Machine-learning estimates, not calculations

estimated r²SCAN+rVV10 gives La(111) on a baddeleyite-type ZrO<sub>2</sub>(001) substrate (remark: this method failed a lab check: a work of adhesion's change between two substrates) a reversible work per unit area to separate the interface into two free surfaces of 1.87 J m⁻².
estimated r²SCAN+rVV10 predicts that the Zr<sub>5</sub>Te<sub>6</sub>(11-20)/Ti<sub>3</sub>AlC(110) interface has a work per unit area to separate the interface into two free surfaces of 2.92 J m⁻².